These calculated values have been blurred a little, so none is exact

approximate HSE06 predicts that Cu in interstitial configuration in the +2 charge state in SrTiO3 (tetragonal, unpaired electrons: 1) has a rate-limiting migration barrier (in all three dimensions) of 1.63 eV.

approximate r2SCAN predicts that S substituting O and migrating via a O vacancy, q = 0 in rock-salt MgO has a kinetic barrier to long-range diffusion (in all three dimensions) of 4.89 eV.

approximate HSE06 gives the Mg interstitial in the +2 charge state in zinc-blende InP a hopping barrier for long-range diffusion (in all three dimensions) of 0.67 eV.

approximate r2SCAN gives Pt in interstitial configuration in the 0 charge state in Si3N4 in P63/m (β-phase) a migration enthalpy (along [0 0 1]) of 0.47 eV.